These calculated values have been blurred a little, so none is exact.

The approximate r2SCAN meta-GGA data give the binding energy (positive if they attract) (Zn_Cu(0) + v_O(0) → Zn_Cu–v_O(0)) for the v_O-Zn_Cu complex in cuprite cuprous oxide as 0.02 eV.
The approximate PBE0 data give the binding energy (positive if they attract) (Si_Hf(0) + v_O(+2) → Si_Hf–v_O(+2)) for the v_O-Si_Hf complex in monoclinic ordered Hf0.5Zr0.5O2 (Pc, #7, an ordered alloy) as about 0.99 eV.
The approximate HSE06 hybrid DFT data give the binding energy (positive if they attract) (F_O(+1) + W_Hf(-3) → F_O–W_Hf(-2)) for the W_Hf-F_O complex in monoclinic ordered Hf0.5Zr0.5O2 (Pc, #7, an ordered alloy) (remark: some electrons of F_O–W_Hf(-2) may be the host's own; some electrons of W_Hf(-3) may be the host's own) as about 0.8 eV.
This section concerns F on O's site next to Sc on Zr's site in monoclinic ZrO2 (P21/c), whose binding energy (positive if they attract) (F_O(+1) + Sc_Zr(0) → F_O–Sc_Zr(+1)) in approximate HSE06 hybrid DFT is 0.2 eV.
When the Ge_Al-Ca_Al complex in α-alumina is treated with approximate HSE06 hybrid DFT, the binding energy (positive if they attract) (Ca_Al(0) + Ge_Al(+1) → Ca_Al–Ge_Al(+1)) is 0.4 eV.
For a system consisting of the v_In-Si_In complex in c-indium oxide (remark: the host may rearrange around Si_In–v_In(+1)), the approximate HSE06 hybrid DFT binding energy (positive if they attract) (Si_In(+1) + v_In(0) → Si_In–v_In(+1)) is 1.09 eV.
